The (112) surface of Al2 As4 Cd1 Si1 (space group I-4, no. 82) (from the bulk band edges) was studied in ML-r2SCAN, where its ionization energy equals 5.42 eV.

Within ML-r²SCAN+U, MnFe3Nb8O24 (space group P2) (remark: without LO-TO splitting) is found to have a highest zone-center phonon of 849 cm⁻¹.

diamond(001) covered by TaRh₃ was studied in ML-r²SCAN with HSE06 band edges (remark: this method failed a lab check), where its electron barrier equals 4.33 eV.

The (001) surface of Cs8TeSe3 (space group I4/mmm) (from the bulk band edges) was studied in ML-HSE06, where its ionization energy equals 3.28 eV.

Within ML-r²SCAN with HSE06's shift, a-Zr₀.₆₉Sc₀.₃₁O₁.₈₄₅ (remark: a learned potential made the glass; this method failed a lab check) is found to have a predicted Tauc gap of 5.14 eV.

The (010) surface of Br1 O2 Sb1 Sr1 (space group Cmcm, no. 63) was studied in ML-r2SCAN, where its ionization energy equals 6.13 eV.

Within ML-r²SCAN with HSE06 band edges, the Dy self-interstitial in Dy1 F1 O1 (space group P4/nmm, no. 129) (at the chemical potential limit most favorable to the defect) (remark: further charges may be stable) is found to have a formation energy with Fermi level in mid gap of 2.26 eV.

Within ML-r²SCAN+rVV10 with HSE06 band edges, C2/c Y2SiO5(20-1) on R-3c LaAlO3(01-12), fit 3 is found to have a valence offset (film less substrate) of -1.25 eV.

The (02-1) surface of Ca7 O32 Sn16 W1 (space group P1, no. 1) was studied in ML-r2SCAN, where its surface energy equals 0.57 J/m².

Within ML-r²SCAN with HSE06's shift, a-AlBZrCaOx (Al:B:Zr:Ca = 47:30:15:8) (remark: a learned potential made the glass; this method failed a lab check) is found to have a predicted Tauc gap of 5.72 eV.

Within ML-HSE06, Al5 As3 S3 (space group P2₁, no. 4) is found to have a predicted band gap of 2.73 eV.

Within ML-RPBE, the (10-12) surface of Ca1 O6 Si1 Te1 (space group P-6c2, no. 188) is found to have an adsorption energy of Cl by RPBE of -0.11 eV.